Estimated by a model fitted to DFT

{"compound": "Rh(001) on KCl(110) (rock salt structure)", "method": "estimated r²SCAN+rVV10", "remark": "this method failed a lab check: a work of adhesion's change between two substrates", "work of separation [J/m²]": 0.7}
{"compound": "P63/mmc Ru(0001) on Fd-3m Ge(110)", "method": "estimated r²SCAN+rVV10", "remark": "this method failed a lab check: work of separation", "work of separation [J/m²]": 3.43}
{"compound": "Ir(001)–NiSi(011) interface", "method": "estimated r²SCAN+rVV10", "remark": "this method has passed no lab check, and failed one on pairs that react", "work of separation [J/m²]": 4.81}
{"compound": "Cmcm VB(111) on Pmmn Cu3Ge(001)", "method": "estimated r²SCAN+rVV10", "work of separation [J/m²]": 3.29}
{"compound": "TlBr(110) (Pm-3m) on an AlGaAs2(100) (P-4m2) [zincblende (110)] substrate", "method": "estimated r²SCAN+rVV10", "work of separation [J/m²]": 0.8}
{"compound": "CuAu3(100) (Pm-3m) on a PbTiO3(100) (Pm-3m) substrate", "method": "estimated r²SCAN+rVV10", "remark": "this method failed a lab check: work of separation", "work of separation [J/m²]": 1.3}
{"compound": "PtTe(0001) (R-3m) on a ThP(100) (Fm-3m) substrate", "method": "estimated r²SCAN+rVV10", "work of separation [J/m²]": 1.09}
{"compound": "P63/mmc TiSe(10-10) on Fm-3m HoS(100)", "method": "estimated r²SCAN+rVV10", "work of separation [J/m²]": 0.85}